Machine-learning estimates for materials that may not exist (not calculations)

When Li2CaSnF8 (I-4) is calculated with ML-r²SCAN, the DOS effective mass md* of the conduction band is 0.87 mₑ.